ML estimates for real and hypothetical materials:

At the ML-DFT (r2SCAN) level, YCr₄Ga₉Co₇Ni in #99 shows a shear modulus μ of 77 GPa. According to ML-DFT (r2SCAN), Ir₃Co in #63 has a shear modulus μ of 163 GPa. At the ML-DFT (r2SCAN) level, Sc₄PdNi₂In in #166 shows a shear modulus μ of 40 GPa. At the ML-r2SCAN+rVV10 level, Dy5Y5Br4Cl6O10 in Pc shows a shear modulus μ of 30 GPa. According to ML-r2SCAN+rVV10, Cd₂PbSiP₄ in #82 has a shear modulus μ of 32 GPa. At the ML-DFT (PBEsol) level, Sc₂Zn₇Ag₇C₄ in #82 shows a shear modulus μ of 43 GPa. At the ML-DFT (PBEsol) level, Ba5Zn3Cu5Ag2Pt5 in R3m shows a shear modulus μ of 23 GPa. At the ML-DFT (r2SCAN) level, K₂HgSe₂ in #139 shows a shear modulus μ of 7 GPa. At the ML-DFT (r2SCAN) level, ZrGa₂Ge₆PdRh₂ in #107 shows a shear modulus μ of 54 GPa. According to ML-r2SCAN+rVV10, C5H9CdClN2S3 in P-1 has a shear modulus μ of 7 GPa. At the ML-DFT (r2SCAN) level, Sr2RhZn2 in C2/m shows a shear modulus μ of 17 GPa. At the ML-r2SCAN+rVV10 level, PdC₁₀N₂H₈I₂Cl₂ in #2 shows a shear modulus μ of 5 GPa.